# Properties predicted by machine learning for real and hypothetical materials

Nb2O5-Ta2O5-HfO2 glass (molar ratio 50.9:30.9:18.2) by ML-r²SCAN+rVV10 (remark: a learned potential made the glass) -> Young's modulus of elasticity 77 GPa
Al0.45Si0.38Y0.12B0.05O0.78N0.61 glass by ML-r²SCAN+rVV10 (remark: a learned potential made the glass) -> Young's modulus of elasticity 157 GPa
Zn0.79B0.21O0.3N0.54 glass by ML-r²SCAN+rVV10 (remark: a learned potential made the glass) -> Young's modulus of elasticity 94 GPa
Se77Zr13S10 glass by ML-r²SCAN+rVV10 (remark: a learned potential made the glass) -> Young's modulus of elasticity 16.6 GPa